Values estimated by a neural network for known or invented materials (not calculations).

## Sr3As4(010) deposited on cubic carbon(111), fit 2
ML-r2SCAN+rVV10 with HSE06 band edges results
valence-band edge of Sr3As4 above that of C: 1.0 eV

## Mg(N3)2·6H2O (Fmmm, No. 69)
ML-HSE06 results
ε∞: 2.3

## Y2Sc2Sn2O (I4/mmm, No. 139), V_Sc^0 center, under scandium-rich conditions
ML-r2SCAN results
defect formation energy: 1.8 eV

## AgTi2(PO4)3 (Imm2, No. 44)
ML-r2SCAN results
total (electronic + ionic) dielectric constant: 15

## Ti2NbRu (P4/mmm, No. 123)
ML-r2SCAN results
ΔEf: -0.4 eV/atom

## Hf(BH4)2F2 (Fmm2, No. 42), V_B^0 center, under boron-rich conditions
ML-r2SCAN+rVV10 results
defect formation energy: 1.9 eV

## amorphous TiO2-Bi2O3-Ta2O5 (24.4 mol% Bi2O3 and 3.8 mol% Ta2O5, balance TiO2)
ML-r2SCAN results
remark: a learned potential made the glass
low-frequency dielectric constant: 31

## Sc2Al3GaNi10 (I4/mmm, No. 139)
ML-r2SCAN results
ΔEf: -0.5 eV/atom

## In0.4375Ga0.5625As0.75Sb0.25/GaAs0.625Sb0.375 on InP(001)
ML-HSE06+SOC results
remark: this method failed a lab check
conduction-band edge of GaAs0.625Sb0.375 above that of In0.4375Ga0.5625As0.75Sb0.25: 0.3 eV

## Mn2VGe (111) surface (Fm-3m, No. 225)
ML-r2SCAN results
γ_surf: 1.8 J m-2

## amorphous SiO2/HfO2 with an oxide layer of 75% Th and 25% Lu
ML-r2SCAN results
remark: a learned potential made the glass; this method failed a lab check; the HfO2 is largely crystalline
ΔVT: -0.33 V

## Zn4Re3OsPdPt4 (C2)
ML-HSE06 results
predicted E_gap: 0.0 eV

## amorphous B0.53Si0.29Al0.18O0.66N0.66
ML-r2SCAN with HSE06's shift results
remark: a learned potential made the glass; this method failed a lab check
predicted Tauc gap: 4.9 eV

## Fm-3m Ag(100) on Pm-3n Nb3Sn(111)
ML-r2SCAN+rVV10 results
remark: this method failed a lab check
work of separation: 2.6 J m-2

## TiNi12Sb3 (Pmm2)
ML-r2SCAN results
B0: 193 GPa

## FePd2Zn (P4/mmm, No. 123)
ML-r2SCAN results
plasma frequency ωp: 5.6 eV

## PdC6N2H18Cl2 (C2/m, No. 12)
ML-r2SCAN+rVV10 results
hole mass: 16 mₑ

## ZrCu/amorphous zirconia
ML-r2SCAN results
remark: a learned potential made the glass; this method failed a lab check
effective work function: 3.7 eV

## LaMgSbO (P4/nmm, No. 129), temp. 300 K
ML-r2SCAN results
isotope-pure lattice thermal conductivity (LTC): 5 W m-1 K-1

## K3CdH5 (110) surface (I4/mcm, No. 140), from the bulk band edges
ML-HSE06 results
valence band maximum below the vacuum level: 4.7 eV

## Cd3InGeSeS3 (P4mm, No. 99)
ML-r2SCAN+rVV10 results
ΔEf: -0.5 eV/atom

## amorphous BaO/Bi2O3-doped GeO2 (16.8 mol% BaO and 4.7 mol% Bi2O3)
ML-r2SCAN results
remark: a learned potential made the glass
low-frequency dielectric constant: 10

## NiCrF5 (C2/m, No. 12)
ML-r2SCAN+U results
conduction-band effective mass: 2.7 mₑ

## Sc2La4O9 (P-3c1), neutral O vacancy, O-rich
ML-r2SCAN results
defect formation energy: 6.6 eV